Estimates for ideal, clean interfaces

Compound	Method	Remark	Work of separation [J/m²]
P6₃/mmc Tc (0001) grown on R-3 SbI₃ (0001)	estimated r2SCAN+rVV10	this method failed a lab check: work of separation	1.2